Estimates from a network trained on simulations for possibly hypothetical materials (not simulated directly).

junction between Ga0.375Al0.625Sb and InSb, pseudomorphic on CdTe(001) / ML-HSE06 + SOC (remark: this method failed a lab check) / ΔEc (second layer relative to the first layer) -0.54 eV
amorphous Al0.47B0.27Si0.26O1.63 / ML-r2SCAN meta-GGA (remark: a learned potential made the glass) / εs 5.47